ML-r²SCAN+rVV10 with HSE06 band edges gives an Al(111)/SrO(001) stack a barrier height ΦBn of 1.2 eV. ML-r²SCAN+rVV10 with HSE06 band edges predicts that a TiAl(101)/AlPO4(10−12) stack has a barrier height ΦBn of 2.6 eV. ML-r²SCAN+rVV10 with HSE06 band edges gives a CoAl(110)/ZnTiO3(0001) stack a barrier height ΦBn of 1.6 eV. ML-r²SCAN+rVV10 with HSE06 band edges gives a TiAl(101)/Sn-ended CaSnO3(010) stack a barrier height ΦBn of 0.6 eV.